A fitted model's guesses (not simulated directly):

| Compound | Space group | Case | Functional | Lattice thermal conductivity in 100 nm grains [W/(m K)] |
|---|---|---|---|---|
| HgBeSe2 | I-42d | at 300 K | ML-DFT (r2SCAN) | 0.91 |
| Sr14Cr8Pb7O49 | No. 5 | at 300 K | ML-DFT (r2SCAN) | 0.97 |
| CsLu3Nb4O15 | No. 13 | at 300 K | ML-DFT (r2SCAN) | 2.10 |
| ScLiSeS | No. 35 | at 300 K | ML-DFT (r2SCAN) | 3.41 |
| Ra3BAsS7 | No. 62 | at 300 K | ML-r²SCAN+rVV10 | 0.46 |
| BaLa2Se4 | No. 63 | at 300 K | ML-r²SCAN+rVV10 | 1.26 |
| NbVO4 | I41/a | at 300 K | ML-r²SCAN+U | 5.5 |
| GdScS3 | Pnma | at 300 K | ML-DFT (r2SCAN) | 1.55 |
| Li2Al2As2O9 | No. 55 | at 300 K | ML-DFT (r2SCAN) | 3.85 |
| PTeS3 | No. 14 | at 300 K | ML-DFT (r2SCAN) | 0.66 |
| K2NaInI4 | No. 10 | at 300 K | ML-r²SCAN+rVV10 | 0.47 |
| K2Zn20HgTe8Se14 | Cmmm | at 300 K | ML-r²SCAN+rVV10 | 0.90 |
| ZrWAlO6 | No. 2 | at 300 K | ML-r²SCAN+U | 6.2 |
| GaAlVF6 | No. 141 | at 300 K | ML-r²SCAN+U | 1.35 |
| Bi3SbAs2O12 | No. 44 | at 300 K | ML-r²SCAN+U | 1.55 |
| Ta3AlBi2O12 | No. 127 | at 300 K | ML-DFT (r2SCAN) | 1.87 |